Calculated results with some random noise added

Task: estimate the approximate HSE06 result for a defect pair of a sulfur-on-carbon substitution and a silicon vacancy (S_C–V_Si) in 4H-SiC (P6₃mc, no. 186) (remark: S_C–v_Si can rearrange into a lower defect).
Answer: (1−/2−) charge transition level above the VBM 2.19 eV

Q: What does approximate HSE06 give for a defect pair of an aluminum-on-hafnium substitution and an aluminum-on-hafnium substitution (Al_Hf–Al_Hf) in m-HfO₂ (remark: the host may rearrange around Al_Hf–Al_Hf(+2); a lower state of Al_Hf–Al_Hf(+2) may be missing)?
A: The (2+/0) charge transition level above the VBM is 0.4 eV.

Q: What does approximate HSE06 give for Ca on Al's site next to a vacancy of Al in α-Al2O3 (R-3c) (remark: Ca_Al–v_Al can rearrange into a lower defect)?
A: The (2−/3−) charge transition level above the VBM is 2.52 eV.

Q: What does approximate HSE06 give for a defect pair of a nitrogen-on-oxygen substitution and an yttrium-on-germanium substitution (N_O–Y_Ge) in hexagonal GeO₂ (remark: N_O–Y_Ge can rearrange into a lower defect; the host may rearrange around N_O–Y_Ge(+1); the host may rearrange around N_O–Y_Ge(+2))?
A: The (2+/1+) charge transition level above the VBM is 1.73 eV.

Q: What does approximate HSE06 give for a defect pair of a sulfur-on-oxygen substitution and a hydrogen interstitial defect (S_O–Hᵢ) in alpha-quartz SiO₂ (P3₂21, no. 154)?
A: The (1+/1−) charge transition level above the VBM is 4.58 eV.

Q: What does approximate HSE06 give for a defect pair of a lithium-on-aluminum substitution and a scandium-on-aluminum substitution (Li_Al–Sc_Al) in w-AlN?
A: The (0/1−) charge transition level above the VBM is 0.95 eV.

Q: What does approximate HSE06 give for Ti on Si's site next to a vacancy of N in beta-Si3N4 (P63/m)?
A: The (0/1−) charge transition level above the VBM is 2.33 eV.

Q: What does approximate HSE06 give for a defect pair of an aluminum-on-silicon substitution and a boron-on-silicon substitution (Al_Si–B_Si) in HfSiO₄ (I4₁/amd, no. 141) (remark: Al_Si–B_Si can rearrange into a lower defect)?
A: The (1−/2−) charge transition level above the VBM is 1.24 eV.